Estimated by a model fitted to DFT

At the surrogate r²SCAN+rVV10 level, P-3m1 SiTe2(0001)/P21/m TiS3(10-1) (remark: this method failed a lab check: work of separation) shows a work of separation of 0.3 J/m². At the surrogate r²SCAN+rVV10 level, Pm-3m Ni3Si(100)/Pm-3m CsPbF3(100) (remark: this method failed a lab check: work of separation) shows a work of separation of 0.87 J/m². According to surrogate r²SCAN+rVV10, P42/mnm RuO2(100)/Fm-3m CoSi2(111) has a work of separation of 2.91 J/m². According to surrogate r²SCAN+rVV10, a Pb(111) coating on Ta-terminated TaN(10−11) (tungsten carbide type) (remark: this method has passed no lab check, and failed one on pairs that react) has a work of separation of 2.4 J/m². At the surrogate r²SCAN+rVV10 level, Im-3m Li(110) on P63/mmc Ru(10-11) shows a work of separation of 2.72 J/m². At the surrogate r²SCAN+rVV10 level, R-3m CdCN2(01-12) on I41/a CaMoO4(001) shows a work of separation of 0.57 J/m². At the surrogate r²SCAN+rVV10 level, Cmcm ZrSi2(021)/I4/mcm Hf2Si(211) shows a work of separation of 3.31 J/m². At the surrogate r²SCAN+rVV10 level, Im-3m Fe(110)/Cmce LaOS(201) (remark: this method failed a lab check: work of separation) shows a work of separation of 1.76 J/m². At the surrogate r²SCAN+rVV10 level, Pm-3m BaSnO3(100)/R-3m AgScO2(01-12) shows a work of separation of 1.2 J/m². According to surrogate r²SCAN+rVV10, Ibam V6Si5(110)/P63/mmc Zn(10-10) has a work of separation of 2.75 J/m². According to surrogate r²SCAN+rVV10, Fm-3m Pd(111) on R-3m GaGeTe(0001) (remark: this method failed a lab check: work of separation) has a work of separation of 1.26 J/m². According to surrogate r²SCAN+rVV10, Fm-3m Au(100)/Cmcm BaPd(111) has a work of separation of 2 J/m². At the surrogate r²SCAN+rVV10 level, P63/mmc Cd(0001) on P4/mbm Hf3Si2(111) shows a work of separation of 2.14 J/m². According to surrogate r²SCAN+rVV10, P63/mmc Ru(10-10)/P63/mmc Nb2AlC(0001) has a work of separation of 6.18 J/m². At the surrogate r²SCAN+rVV10 level, an Al(111) coating on wolframite-type ZnWO4(010) (remark: this method failed a lab check: a work of adhesion's change between two substrates) shows a work of separation of 0.91 J/m². At the surrogate r²SCAN+rVV10 level, P21/m ZrS3(001)/Ia-3 Tm2O3(110) shows a work of separation of 0.53 J/m². According to surrogate r²SCAN+rVV10, Cmcm NbB(010)/P21/c Pt5Se4(001) has a work of separation of 3.23 J/m². According to surrogate r²SCAN+rVV10, P6/mmm HfB2(11-20) on Fddd InOF(011) (remark: this method failed a lab check: work of separation) has a work of separation of 2.32 J/m². According to surrogate r²SCAN+rVV10, Pm-3m NiAl(110) on I41md TaP(001) has a work of separation of 4.22 J/m². At the surrogate r²SCAN+rVV10 level, Ima2 Ca2Ga2O5(010)/Pm-3m Sr3BiN(110) shows a work of separation of 1.2 J/m². According to surrogate r²SCAN+rVV10, I4/mcm SrS2(112)/I4/mmm Sr2TiO4(001) has a work of separation of 0.6 J/m². At the surrogate r²SCAN+rVV10 level, Pm-3m NiAl(110)/Pm-3m Ca3PN(110) (remark: this method failed a lab check: work of separation) shows a work of separation of 1.02 J/m². According to surrogate r²SCAN+rVV10, I4/mcm Nb5Si3(110)/P63/m Nb3Se4(10-10) has a work of separation of 1.92 J/m². According to surrogate r²SCAN+rVV10, P63/mmc Ti2InN(0001)/Pmmn Cu3Al(021) has a work of separation of 4.11 J/m². At the surrogate r²SCAN+rVV10 level, Cmcm YSi(010) on P4/mbm Nb3B2(111) shows a work of separation of 3.07 J/m². According to surrogate r²SCAN+rVV10, a Ce(111) coating on Sr-terminated orthorhombic perovskite-type SrSnO3(010) (remark: this method failed a lab check: a work of adhesion's change between two substrates) has a work of separation of 1.54 J/m². According to surrogate r²SCAN+rVV10, F-43m BP(110) on Cmcm InI(010) has a work of separation of 0.81 J/m². At the surrogate r²SCAN+rVV10 level, P21/c Sr2B2O5(001)/R3m RbIO3(11-20) shows a work of separation of 0.62 J/m². At the surrogate r²SCAN+rVV10 level, P21/m TiS3(10-1) on F-43m CuCl(110) shows a work of separation of 0.3 J/m². At the surrogate r²SCAN+rVV10 level, Fd-3m TiW(100) [bcc (100)]/I4/mcm Mo5Ge3(110) shows a work of separation of 4.21 J/m². At the surrogate r²SCAN+rVV10 level, P63/mmc Zn(0001) on F-43m BeTe(111)A (remark: this method failed a lab check: work of separation) shows a work of separation of 0.48 J/m². According to surrogate r²SCAN+rVV10, Cmcm La3TaO7(110)/C2/m Zn2V2O7(110) has a work of separation of 1.39 J/m².